Surrogate-model predictions (not simulated directly).

crystal & functional & remark & W$_{sep}$ [J/m^2] \\
\hline
CaSc$_{2}$O$_{4}$(100) [Pnma]/BaAu$_{2}$O$_{4}$(112) [I4$_{1}$/a] interface & ML-r2SCAN+rVV10 & this method failed a lab check & 1.76 \\